crystal  symmetry  functional  bulk modulus [GPa]
Zr₃Ge₇Al₆  P-62m  ML-r²SCAN  97
Ta2Se5  Pmmn  ML-r²SCAN+rVV10  40.9
Cs₂Ca₃Ag₁₈  R-3  ML-r²SCAN+rVV10  33.3
Sr₂Zr₂Cu₃WO₁₂  Cmm2  ML-r²SCAN  166
GaHf₆N₄  R-3m  ML-GGA-PBEsol  209
Ge₄Ta₃W₂Au₅  P4/mmm  ML-r²SCAN  167
Li₆Hf₄Ga₁₂BiAuO₂₄  P-31m  ML-r²SCAN  119
Zr₄Al₃C₆  P6₃/mmc  ML-r²SCAN  209
CaAg₂GeS₄  P-42m  ML-r²SCAN+rVV10  54
CsZr₉O₆N₆  P-62m  ML-r²SCAN  92
Au₂Zn₂Ti  I4/mmm  ML-r²SCAN  133
AlGa3Hg8Au4O16  P21/m  ML-r²SCAN  94